SrGd2F8 in C2/m, no. 12, F vacancy / ML-r2SCAN with HSE06 band edges (remark: further charges may be stable) / charge-state transition level (-1/0) referenced to the VBM 8.13 eV
Ag2VO2(PO4) in P-1, no. 2, N substituting for O / ML-HSE06 (remark: further charges may be stable) / charge-state transition level (-1/0) referenced to the VBM 1.32 eV